Neural-network predictions for real and hypothetical materials

Within ML-DFT (r2SCAN), a neutral vacant N site in tetragonal ZnCoSr2N (No. 123) (nitrogen-rich environment) is found to have a formation energy of 3.27 eV.
Within ML-r²SCAN+rVV10, a neutral vacant Sc site in tetragonal AlPt2ScSr (No. 119) (scandium-rich environment) is found to have a formation energy of 2.66 eV.
A neutral vacant Se site in trigonal ordered HgTe0.8Se0.2 (No. 156) (selenium-rich environment) was studied in ML-r²SCAN+rVV10, where its formation energy equals 1.39 eV.
Within ML-r²SCAN+rVV10, a neutral vacant In site in tetragonal In6Zn3P8 (No. 119) (indium-rich environment) is found to have a formation energy of 3.87 eV.
Within ML-DFT-PBEsol, a neutral vacant N site in orthorhombic CsHf2N (No. 63) (nitrogen-rich environment) is found to have a formation energy of 3.96 eV.
A neutral O vacancy in GeSi2O6 (P-31m) (O-rich) was studied in ML-DFT (r2SCAN), where its formation energy equals 5.57 eV.
A neutral vacant S site in orthorhombic Th5SiS4 (No. 71) (sulfur-rich environment) was studied in ML-r²SCAN+rVV10, where its formation energy equals 4.70 eV.
Within ML-DFT (r2SCAN), a neutral vacant Ga site in orthorhombic GaSr (No. 63) (gallium-rich environment) is found to have a formation energy of 1.42 eV.
A neutral vacant C site in tetragonal Pa3LaC4 (No. 123) (carbon-rich environment) was studied in ML-DFT (r2SCAN), where its formation energy equals 0.97 eV.
A neutral O vacancy in EuCrO4 (I41/amd) (O-rich) was studied in ML-DFT (r2SCAN), where its formation energy equals 3.81 eV.
A neutral vacant Si site in trigonal HfSiTe (No. 164) (silicon-rich environment) was studied in ML-DFT (r2SCAN), where its formation energy equals 1.80 eV.
A neutral Cu vacancy in Y2Cu(SO4)2(TeO3)2 (P-1) (Cu-rich) was studied in ML-DFT (r2SCAN), where its formation energy equals 3.65 eV.
A neutral Pt vacancy in Pt3Al5 (C2/m) (Pt-rich) was studied in ML-DFT (r2SCAN), where its formation energy equals 2.53 eV.
Within ML-r²SCAN+U, a neutral vacant Pt site in tetragonal PtMnBiO6 (No. 102) (platinum-rich environment) is found to have a formation energy of 4.01 eV.
A neutral vacant Sb site in hexagonal Zr4ZnSb3 (No. 194) (antimony-rich environment) was studied in ML-DFT (r2SCAN), where its formation energy equals 3.62 eV.
A neutral Te vacancy in In3SeTe2 (Immm) (Te-rich) was studied in ML-r²SCAN+rVV10, where its formation energy equals 1.53 eV.
Within ML-r²SCAN+U, a neutral vacant O site in orthorhombic Cr3La4O10 (No. 64) (oxygen-rich environment) is found to have a formation energy of 5.25 eV.
A neutral vacant Zr site in tetragonal ZrMg6Y (No. 123) (zirconium-rich environment) was studied in ML-DFT (r2SCAN), where its formation energy equals 1.57 eV.
Within ML-DFT (r2SCAN), a neutral K vacancy in KHS2O7 (P21/c) (K-rich) is found to have a formation energy of 6.88 eV.
A neutral vacant Co site in rhombohedral AlCo3Si4 (No. 166) (cobalt-rich environment) was studied in ML-DFT (r2SCAN), where its formation energy equals 1.41 eV.
Within ML-DFT (r2SCAN), a neutral Nd vacancy in Tb4Nd3Gd2O15 (P63/mcm) (Nd-rich) is found to have a formation energy of 12.33 eV.
Within ML-DFT (r2SCAN), a neutral vacant U site in hexagonal Pt2UGe (No. 194) (uranium-rich environment) is found to have a formation energy of 3.61 eV.
Within ML-DFT (r2SCAN), a neutral Pd vacancy in RhPd (Pm-3m) (Pd-rich) is found to have a formation energy of 1.31 eV.
A neutral vacant O site in monoclinic FeTe3O7Cl (No. 14) (oxygen-rich environment) was studied in ML-r²SCAN+U, where its formation energy equals 2.72 eV.